compound & symmetry & system & method & result \\
\hline
Ga8SnGe7H8O7 & Cc, monoclinic & - & ML-r2SCAN+rVV10 & E_f -0.76 eV per atom \\
Tm4RuCd3 & P4/mmm, tetragonal & (114) face & ML-RPBE & E_ad of S using RPBE -3.01 eV \\